* ordered Sr0.75Ca0.25Te (space group Cmmm): ML-DFT-HSE06 E_f -1.92 eV atom⁻¹
* C10H16Ga4N2O10 (space group P-1): ML-r2SCAN and r2SCAN+rVV10 ion-clamped dielectric constant 2.64
* H18C27Cl2F4 (space group P-1): ML-r2SCAN+rVV10 m_h* 4.4 m₀
* Fd-3m La2Zr2O7(110) on F-43m InP(100): ML-r2SCAN+rVV10 (remark: this method failed a lab check) interfacial work of separation 0.75 J m⁻²
* Y6Zr4Ti5Ge2Sb7 (space group I4/mcm): ML-DFT-r2SCAN elastic shear modulus 55 GPa
* silicon(110) (Fd-3m) deposited on calcium titanate (001) (Pnma), coincidence cell 2: ML-r2SCAN+rVV10 with HSE06 band edges valence-band offset (Si minus CaTiO3) 3.54 eV
* Fe solute in Ta at 800 K: ML-DFT-r2SCAN free energy change per solute atom on segregation from the bulk to grain boundaries -0.92 eV
* NpNbO5 (space group C2/c): ML-DFT-r2SCAN m_h* 7.8 m₀
* SrZrN2 (space group P4/nmm), (001) surface: ML-r2SCAN+rVV10 valence band maximum below the vacuum level 2.80 eV
* Y2NbO4(AsO4) (space group I-4m2), (100) face: ML-RPBE RPBE adsorption energy of H 0.64 eV
* CaLa4MnCo2O4F12 (space group P21): ML-r2SCAN, quasi-harmonic to first order r2SCAN-calculated average linear thermal expansivity at T = 300 K 14.4 ×10⁻⁶ K⁻¹
* Cu(AsF6)F (space group P-1): ML-DFT-r2SCAN E_f -2.10 eV atom⁻¹
* InSiFe4O7 (space group P21): ML-r2SCAN+U compression modulus 97 GPa
* Ni6CdO7 (space group R-3m), temperature: 300: ML-DFT-r2SCAN direction-averaged phonon thermal conductivity of the isotopically pure crystal at 300 K from the Boltzmann transport equation with r2SCAN 11.5 W/m·K
* monolayer SnSe2 on Zn(10-10): ML-r2SCAN+rVV10 with HSE06 band edges (remark: this method failed a lab check) Schottky barrier to the conduction band 0.06 eV
* potassium ditungstate(110) slab (space group C2/m): ML-DFT-PBEsol surface formation energy 0.19 J m⁻²
* In0.1875Ga0.8125As0.0625Sb0.9375/Al0.3125Ga0.6875Sb heterojunction (substrate: GaSb(110)): ML-HSE06 with spin–orbit coupling (remark: this method failed a lab check) conduction-band offset (Al0.3125Ga0.6875Sb minus In0.1875Ga0.8125As0.0625Sb0.9375) 0.40 eV
* NaBaP (space group P4/nmm): ML-r2SCAN+rVV10 elastic shear modulus 21.9 GPa
* Rb7TlBr8Cl32 (space group P-1): ML-r2SCAN+rVV10 m_h* 8.4 m₀
* GaAsTe2 (space group R-3m): ML-r2SCAN+rVV10 compression modulus 51.9 GPa
* 1L hafnium disulfide/osmium(10-10) interface: ML-r2SCAN+rVV10 unrelaxed work of separation W_sep 1.88 J m⁻²
* Zn2Si2SbAs3 (space group C2), Gd replacing Zn: ML-r2SCAN with HSE06 band edges (remark: further charges may be stable; 4f levels left out) donor level (+1/0) above E_v 1.29 eV
* BeIn2Si2O8 (space group C2/m): ML-r2SCANh ion-clamped dielectric constant 3.09
* rhodium, dilute-limit S incorporation: ML-DFT-r2SCAN enthalpy of solution from the pure element 1.07 eV